Estimated by a model fitted to DFT

| compound | method | remark | work of separation [J/m²] |
|---|---|---|---|
| VNi$_{3}$(101)/InAs(110) junction | estimated r²SCAN+rVV10 | this method failed a lab check: work of separation | 3.13 |
| BaNb$_{7}$O$_{9}$(001)/MgMoN$_{2}$(10$\bar{1}$2) junction | estimated r²SCAN+rVV10 | this method failed a lab check: work of separation | 1.54 |
| ZrW$_{2}$(110)/Cu$_{3}$TaSe$_{4}$(110) junction | estimated r²SCAN+rVV10 | this method failed a lab check: work of separation | 2.74 |
| MnTiO$_{3}$(0001)/GdAlO$_{3}$(110) junction | estimated r²SCAN+rVV10 | - | 2.02 |
| Na$_{2}$HgO$_{2}$(001)/MnF$_{2}$(110) junction | estimated r²SCAN+rVV10 | - | 0.6 |
| AlB$_{2}$(0001)/InF$_{3}$(10$\bar{1}$4) junction | estimated r²SCAN+rVV10 | this method failed a lab check: work of separation | 1.85 |
| ErNiSb(110)/BaBiO$_{3}$(010) junction | estimated r²SCAN+rVV10 | - | 2.9 |
| δ-NbN(100)/Os(0001) junction | estimated r²SCAN+rVV10 | - | 3.75 |
| 1T'-MoTe$_{2}$(001)/Cu$_{2}$GeTe$_{3}$(101) junction | estimated r²SCAN+rVV10 | - | 0.47 |
| TiSi$_{2}$(021) [Cmcm]/trigonal La$_{2}$O$_{3}$(01$\bar{1}$1) junction | estimated r²SCAN+rVV10 | this method failed a lab check: work of separation | 1.33 |
| Ir(001)/B-terminated W$_{2}$B(001) interface | estimated r²SCAN+rVV10 | this method has passed no lab check, and failed one on pairs that react | 5.27 |
| CoAl(111)/NbAs(101) junction | estimated r²SCAN+rVV10 | - | 3.69 |
| CuTe(001)/YSb(100) junction | estimated r²SCAN+rVV10 | - | 0.38 |
| Gd$_{2}$BiO$_{2}$(101)/Ti$_{2}$AlN(0001) junction | estimated r²SCAN+rVV10 | - | 2.77 |
| Pt(001)/Ta$_{2}$B(101) interface | estimated r²SCAN+rVV10 | this method has passed no lab check, and failed one on pairs that react | 5.97 |
| Nb(110)/LaPO$_{4}$(010) interface | estimated r²SCAN+rVV10 | this method failed a lab check: a work of adhesion's change between two substrates | 0.93 |
| K$_{2}$S$_{3}$(110)/CaH$_{2}$(011) junction | estimated r²SCAN+rVV10 | - | 0.52 |
| I4/mcm Hf2Ge(101) on I4/mmm Ba2ZnN2(110) | estimated r²SCAN+rVV10 | this method failed a lab check: work of separation | 1.97 |
| Cmcm ScGe(010) on F-43m ZnSe(110) | estimated r²SCAN+rVV10 | this method failed a lab check: work of separation | 1.09 |
| TaB(010)/Zn$_{3}$Mo$_{2}$O$_{9}$(10$\bar{2}$) junction | estimated r²SCAN+rVV10 | this method failed a lab check: work of separation | 2.7 |
| AgMg(110)/TiB(101) interface | estimated r²SCAN+rVV10 | this method has passed no lab check, and failed one on pairs that react | 2.68 |
| Zn(0001)/Y$_{2}$O$_{3}$(110) interface | estimated r²SCAN+rVV10 | this method failed a lab check: a work of adhesion's change between two substrates | 1.12 |
| Ibam SiSe2(010) on I41/amd HfSiO4(110) | estimated r²SCAN+rVV10 | - | 0.24 |
| Ti$_{2}$GaC(0001)/Ru$_{5}$Si$_{3}$(010) junction | estimated r²SCAN+rVV10 | - | 5.2 |
| GaP(110)/BaAu$_{2}$O$_{4}$(112) junction | estimated r²SCAN+rVV10 | - | 2.4 |
| Si$_{3}$Ge(112) [diamond structure (110)]/ZrCoBi(110) junction | estimated r²SCAN+rVV10 | - | 2.36 |
| TmAu(110)/Co$_{2}$Si(101) junction | estimated r²SCAN+rVV10 | - | 3.38 |
| NiSb$_{2}$(101)/InBr(010) junction | estimated r²SCAN+rVV10 | this method failed a lab check: work of separation | 0.5 |
| InAs(110)/Mg$_{3}$P$_{2}$(110) junction | estimated r²SCAN+rVV10 | - | 1.49 |
| Nb(100)/NbAs$_{2}$(20$\bar{1}$) junction | estimated r²SCAN+rVV10 | - | 4.05 |
| WO$_{3}$(001)/RbCl(100) junction | estimated r²SCAN+rVV10 | - | 0.16 |
| Sc$_{2}$C(01$\bar{1}$1)/Ag(111) junction | estimated r²SCAN+rVV10 | - | 1.91 |